# Properties predicted by machine learning for known or invented materials

Crystal & Theory & Remark & Work of separation W_sep [J m⁻²] \\
\hline
L10 MnPt(001)/tetragonal AlInAs2(001) [zincblende (100)] junction & ML-r²SCAN+rVV10 & this method failed a lab check & 1.90 \\
C2/m Ni3Sn4(001) on P63/m Si3N4(10-10) & ML-r²SCAN+rVV10 & this method failed a lab check & 2.03 \\
Fm-3m PbSe(110) on P63/mmc BaAgP(10-10) & ML-r²SCAN+rVV10 & this method failed a lab check & 0.72 \\
orthorhombic AlInN2(100) [wurtzite (11-20)]/rhombohedral BaTiO3(11-20) junction & ML-r²SCAN+rVV10 & this method failed a lab check & 1.63 \\
orthorhombic SrCaSn(001)/hexagonal CdS(10-10) junction & ML-r²SCAN+rVV10 & this method failed a lab check & 1.16 \\
tetragonal NiSi3P4(100)/cubic SrSe(100) junction & ML-r²SCAN+rVV10 & this method failed a lab check & 0.47 \\
olivine-type BeAl2O4(101)/rhombohedral GeSb2Te4(0001) junction & ML-r²SCAN+rVV10 & this method failed a lab check & 0.46 \\
I4/mmm Nd2O2Te(101) on P-4m2 CdZnTe2(100) [zincblende (110)] & ML-r²SCAN+rVV10 & this method failed a lab check & 0.43 \\
cubic TmAu(110)/rhombohedral BaGeF6(01-12) junction, coincidence cell 2 & ML-r²SCAN+rVV10 & this method failed a lab check & 1.33 \\
tetragonal ZrO2(001)/cubic TiNiSn(110) junction & ML-r²SCAN+rVV10 & this method failed a lab check & 1.90 \\
cubic VN(100)/orthorhombic BaPdS2(110) junction & ML-r²SCAN+rVV10 & this method failed a lab check & 0.61 \\
hexagonal Nb5N6(10-10)/wurtzite-derived Zn2PN3(100) junction & ML-r²SCAN+rVV10 & this method failed a lab check & 2.88 \\
orthorhombic V3B4(110)/tetragonal PdHg(110) junction & ML-r²SCAN+rVV10 & this method failed a lab check & 2.59 \\
hexagonal GaN(11-20)/tetragonal KAgO(101) junction & ML-r²SCAN+rVV10 & this method failed a lab check & 0.84 \\
cubic LaPb3(110)/fcc Cu(100) junction, coincidence cell 3 & ML-r²SCAN+rVV10 & this method failed a lab check & 2.00 \\
P63/mmc BN(0001) on Pnma Co2Si(001) & ML-r²SCAN+rVV10 & this method failed a lab check & 0.47 \\